Machine-learning estimates, not calculations

| Compound | Method | Work of separation [J/m^2] |
|---|---|---|
| cubic Ir(111)/TiSi2(010) (Cmcm) stack | surrogate r2SCAN+rVV10 | 5.1 |
| α-Al(100)/face-centered cubic Au(100) stack | surrogate r2SCAN+rVV10 | 3.13 |